Estimates for ideal, clean interfaces

We ran estimated r²SCAN+rVV10 on YPt2(110)/Li2S(110) (remark: this method failed a lab check: work of separation) and found that its interface separation energy is 1.32 J m-2.
When ZrW2(111)/rhombohedral Al2O3(0001) is calculated with estimated r²SCAN+rVV10 (remark: this method failed a lab check: work of separation), the interface separation energy is 2.58 J m-2.
We ran estimated r²SCAN+rVV10 on Im-3m Fe(100) on P4/nmm ZrSiS(001) and found that its interface separation energy is 1.76 J m-2.
When W5Si3(100)/Pd(111) is calculated with estimated r²SCAN+rVV10, the interface separation energy is 4.01 J m-2.